Predictions of a model fitted to DFT for known or invented materials

| Formula | Symmetry | System | Functional | Remark | Result |
|---|---|---|---|---|---|
| CaF2(110) (fluorite structure)/Ir(001) interface | - | - | ML-r2SCAN+rVV10 | this method failed a lab check | W_sep 0.7 J/m^2 |
| LaBe5HgSeI13 | Pmmn | temperature: 300 | ML-r2SCAN+rVV10 | - | κL (avg., isotopically pure, 300 K, r2SCAN-BTE) 0.31 W/m-K |